Y2Sc4AgMo3N7 (P-3m1) by ML-r²SCAN+rVV10 -> shear modulus 106 GPa
TiCu2Al on Ga2AsSb(110) by ML-r²SCAN -> interface energy 0.89 J/m²